formula	space group	method	εs
GeSb2P2Se10	P-1	ML-r2SCAN	18.8